Machine-learning estimates, not calculations

We ran ML-estimated HSE06 on one Co atom in an interstitial position adjacent to Ni at a site normally held by C in 4H-SiC [P63mc] (remark: shallow levels aren't counted) and found that its transition level above valence band (+2/+1) is 0.75 eV. When Be at a site normally held by Hf next to C on the O sublattice in baddeleyite-type HfO2 is calculated with surrogate HSE06 (remark: shallow levels aren't counted), the transition level for +2/0 relative to the VBM is 3.51 eV. We ran ML-predicted HSE06 on a complex of niobium in place of one zirconium atom and a Na_i interstitial in monoclinic ZrO2 [P21/c] (remark: shallow levels aren't counted) and found that its ε(+2/+1) referenced to the valence band edge is 3.57 eV.